Surrogate-model predictions

Calculations on I4/mmm CaO2(001) on Pmn21 Te2SO7(010) with ML-predicted r2SCAN+rVV10 yield a work per unit area to separate the interface into two free surfaces of 0.2 J/m^2.

Calculations on tetragonal CdSnAs2(110) covered by cubic Cs2SnCl6(100) with ML-predicted r2SCAN+rVV10 yield a work per unit area to separate the interface into two free surfaces of 0.2 J/m^2.

Calculations on orthorhombic Si2CN4(100) covered by perovskite Ti3AlN(110) with ML-predicted r2SCAN+rVV10 (remark: this method failed a lab check: work of separation) yield a work per unit area to separate the interface into two free surfaces of 2.8 J/m^2.

With ML-predicted r2SCAN+rVV10, we obtain for cubic Na2Se(111) covered by orthorhombic ScSi(001) (remark: this method failed a lab check: work of separation) a work per unit area to separate the interface into two free surfaces of 0.4 J/m^2.

With ML-predicted r2SCAN+rVV10, we obtain for Pm-3m YMg(110) on R-3m RbTbSe2(10-14) (remark: this method failed a lab check: work of separation) a work per unit area to separate the interface into two free surfaces of 0.9 J/m^2.

With ML-predicted r2SCAN+rVV10, we obtain for P63/mmc Zn(0001) on F-43m ZnSe(111)A (remark: this method failed a lab check: work of separation) a work per unit area to separate the interface into two free surfaces of 0.6 J/m^2.

With ML-predicted r2SCAN+rVV10, we obtain for PbFCl-type BaHCl(001) covered by zinc-blende ZnTe(100) a work per unit area to separate the interface into two free surfaces of 0.4 J/m^2.

With ML-predicted r2SCAN+rVV10, we obtain for kesterite Cu2ZnSnS4(100) covered by L12 VRh3(110) (remark: this method failed a lab check: work of separation) a work per unit area to separate the interface into two free surfaces of 2.7 J/m^2.